| Compound | Theory | Remark | ΔE_f [eV per atom] |
|---|---|---|---|
| a-Zr0.44Hf0.27Ti0.21Ta0.08O2.04 | ML-r²SCAN+rVV10 | a learned potential made the glass | -3.56 |
| a-Ge0.72Si0.19Mg0.09O1.91 | ML-r²SCAN+rVV10 | a learned potential made the glass | -2.04 |
| amorphous Si51Sr29B20 oxide | ML-r²SCAN+rVV10 | a learned potential made the glass | -3.02 |
| a-Ge34Se54Ta12 | ML-r²SCAN+rVV10 | a learned potential made the glass | -0.31 |